{"formula": "Ti0.8Zn0.2O1.8/gallium nitride heterojunction", "xc": "ML-r2SCAN with hybrid band edges", "remark": "a learned potential made the glass; this method failed a lab check", "electron barrier [eV]": 0.8}
{"formula": "Zr0.6Sr0.4O0.97N0.42/Si3Ge heterojunction", "xc": "ML-r2SCAN with hybrid band edges", "remark": "a learned potential made the glass; this method failed a lab check", "electron barrier [eV]": 1.3}
{"formula": "amorphous La0.6Ga0.4O1.5 on GaN", "xc": "ML-r2SCAN with hybrid band edges", "remark": "a learned potential made the glass; this method failed a lab check", "electron barrier [eV]": 1.4}
{"formula": "Ta0.7Ti0.3O2.35/1L molybdenum ditelluride heterojunction", "xc": "ML-r2SCAN with hybrid band edges", "remark": "a learned potential made the glass; this method failed a lab check", "electron barrier [eV]": 0.3}
{"formula": "Be0.6B0.4O1.71N0.19/4H-SiC heterojunction", "xc": "ML-r2SCAN with hybrid band edges", "remark": "a learned potential made the glass; this method failed a lab check", "electron barrier [eV]": 2.0}
{"formula": "amorphous Sc0.5Ce0.5O1.27N0.32 on InGaAs2", "xc": "ML-r2SCAN with hybrid band edges", "remark": "a learned potential made the glass; this method failed a lab check", "electron barrier [eV]": 1.8}
{"formula": "ErScO3/germanium heterojunction", "xc": "ML-r2SCAN with hybrid band edges", "remark": "a learned potential made the glass; this method failed a lab check; 4f levels left out", "electron barrier [eV]": 2.7}
{"formula": "Zr0.7La0.3O1.85/gallium nitride heterojunction", "xc": "ML-r2SCAN with hybrid band edges", "remark": "a learned potential made the glass; this method failed a lab check", "electron barrier [eV]": 1.5}